Estimated by a model fitted to DFT

1. silicon, nickel on the silicon site beside bismuth in place of one silicon atom: ML-predicted HSE06 binding energy evaluated at the conduction band's bottom 0.82 eV
2. wurtzite AlN, As on Al's site next to Cl on N's site: ML-HSE06 (remark: shallow levels aren't counted) 0/-2 level below the conduction band minimum 0.47 eV
3. HfO2 in P21/c, diffusing Au interstitials [+1], monoclinic: estimated r2SCAN kinetic barrier to long-range diffusion 2.38 eV
4. α-quartz SiO2, lutetium on the silicon site beside a cadmium atom occupying a silicon site: surrogate HSE06 stabilization energy of the pair in Cd_Si(0) + Lu_Si(+1) → Cd_Si–Lu_Si(+1) 2.03 eV